Machine-learning estimates, not calculations

W(110) (Im-3m) on an YRh2(111) (Fd-3m) substrate by ML-estimated r2SCAN+rVV10 -> interfacial work of separation 4.05 J m-2
HoS(100) (Fm-3m) on an Er2O2Se(01-11) (P-3m1) substrate by ML-estimated r2SCAN+rVV10 (remark: this method failed a lab check: work of separation) -> interfacial work of separation 1.38 J m-2